# ML estimates for real and hypothetical materials (not first-principles results)

With ML-r2SCAN+D3, we obtain for amorphous S-Ga-Si-Te (19 at.% Ga, 14 at.% Si and 7 at.% Te, balance S) (remark: a learned potential made the glass) a formation energy of -0.54 eV/atom.
With ML-DFT-r2SCAN, we obtain for amorphous Si49Ti44Sc7 oxide (remark: a learned potential made the glass) a formation energy of -2.99 eV/atom.
Calculations on amorphous Te-Si-Se (33 at.% Si and 9 at.% Se, balance Te) with ML-r2SCAN+D3 (remark: a learned potential made the glass) yield a formation energy of -0.04 eV/atom.
With ML-DFT-r2SCAN, we obtain for amorphous silicon magnesium oxide (Si0.73Mg0.27O1.73) (remark: a learned potential made the glass) a formation energy of -2.91 eV/atom.
Calculations on amorphous Te-As-Se-Sb (28 at.% As, 9 at.% Se and 7 at.% Sb, balance Te) with ML-r2SCAN+D3 (remark: a learned potential made the glass) yield a formation energy of 0.08 eV/atom.
With ML-r2SCAN+D3, we obtain for amorphous S-Se-Si-Ge (35 at.% Se, 17 at.% Si and 10 at.% Ge, balance S) (remark: a learned potential made the glass) a formation energy of -0.34 eV/atom.
Calculations on amorphous Si-Ti-Ta-O (cation ratio Si:Ti:Ta = 79:16:5) with ML-DFT-r2SCAN (remark: a learned potential made the glass) yield a formation energy of -2.94 eV/atom.
With ML-r2SCAN+D3, we obtain for amorphous Si35S56Ge9 (remark: a learned potential made the glass) a formation energy of -0.47 eV/atom.
Calculations on amorphous Ga-Te-As (14 at.% Te and 4 at.% As, balance Ga) with ML-r2SCAN+D3 (remark: a learned potential made the glass) yield a formation energy of -0.37 eV/atom.
With ML-r2SCAN+D3, we obtain for amorphous Se-S (43 at.% S, balance Se) (remark: a learned potential made the glass) a formation energy of 0.08 eV/atom.
With ML-DFT-r2SCAN, we obtain for amorphous Si87Y13 oxynitride with 38% N (remark: a learned potential made the glass) a formation energy of -2.22 eV/atom.
Calculations on amorphous silicon lanthanum yttrium oxide (Si0.51La0.33Y0.16O1.755) with ML-DFT-r2SCAN (remark: a learned potential made the glass) yield a formation energy of -3.36 eV/atom.
With ML-r2SCAN+D3, we obtain for amorphous Sb8As5Te71Se16 (remark: a learned potential made the glass) a formation energy of 0.07 eV/atom.
Calculations on amorphous aluminum lanthanum tantalum oxide (Al0.48La0.38Ta0.14O1.64) with ML-DFT-r2SCAN (remark: a learned potential made the glass) yield a formation energy of -3.36 eV/atom.
With ML-r2SCAN+D3, we obtain for amorphous Ge-Se-Sb (36 at.% Se and 12 at.% Sb, balance Ge) (remark: a learned potential made the glass) a formation energy of -0.05 eV/atom.
Calculations on amorphous tantalum silicon lanthanum oxide (Ta0.39Si0.35La0.26O2.065) with ML-DFT-r2SCAN (remark: a learned potential made the glass) yield a formation energy of -3.16 eV/atom.
Calculations on amorphous Te-Ga (42 at.% Ga, balance Te) with ML-r2SCAN+D3 (remark: a learned potential made the glass) yield a formation energy of -0.30 eV/atom.
Calculations on amorphous As74Al26 oxide with ML-DFT-r2SCAN (remark: a learned potential made the glass) yield a formation energy of -2.18 eV/atom.
With ML-DFT-r2SCAN, we obtain for amorphous aluminum silicon yttrium oxide (Al0.65Si0.21Y0.14O1.605) (remark: a learned potential made the glass) a formation energy of -3.18 eV/atom.
With ML-DFT-r2SCAN, we obtain for amorphous Si71Al24Ti5 oxide (remark: a learned potential made the glass) a formation energy of -2.95 eV/atom.
With ML-r2SCAN+D3, we obtain for amorphous Ga-As-Si (7 at.% As and 5 at.% Si, balance Ga) (remark: a learned potential made the glass) a formation energy of -0.55 eV/atom.
With ML-DFT-r2SCAN, we obtain for amorphous Al33Si31La22Sr14 oxide (remark: a learned potential made the glass) a formation energy of -3.27 eV/atom.
With ML-DFT-r2SCAN, we obtain for amorphous Ga-Ti-O (cation ratio Ga:Ti = 95:5) (remark: a learned potential made the glass) a formation energy of -2.28 eV/atom.
With ML-DFT-r2SCAN, we obtain for amorphous Si96Y4 oxide (remark: a learned potential made the glass) a formation energy of -2.95 eV/atom.